Formula, Symmetry, Functional, Remark, Result
a-Y0.55Si0.42B0.03Ox, -, ML-r²SCAN, a learned potential made the glass, static dielectric constant 11.7
aluminium phosphide(320) slab, F-43m, ML-r2SCAN+rVV10, -, ionization energy 5.74 eV